Machine-learning estimates for known or invented materials (not first-principles results)

| crystal | symmetry | theory | mean electron effective mass [m_e] |
|---|---|---|---|
| Al2GeTe | #164 | ML-r2SCAN+rVV10 | 0.44 |
| PbGeOF2 | #12 | ML-r2SCAN+rVV10 | 0.83 |
| RbHSO4 (rubidium bisulfate) | #19 | ML-DFT-r2SCAN | 0.53 |
| Pb5(TaO4)3Cl | P63/m | ML-DFT-r2SCAN | 0.94 |
| Ba6La3TaNb2O18 | C2/m | ML-r2SCAN+rVV10 | 1.06 |
| Sr3Th2HfP6 | #4 | ML-r2SCAN+rVV10 | 0.35 |
| CaOsF6 | #148 | ML-DFT-r2SCAN | 23.6 |
| KCrV(PO4)2F2 | #1 | ML-r2SCAN+U | 3.4 |
| C7H3NO4Zn | Pna21 | ML-r2SCAN+rVV10 | 8.5 |
| LiFe(SeO4)2 | #12 | ML-r2SCAN+U | 13.1 |
| GdU3P2WO16 | #44 | ML-r2SCAN+U | 11.5 |
| CdAlAsS | R3m | ML-HSE06 with spin-orbit coupling where it matters, over all directions | 0.170 |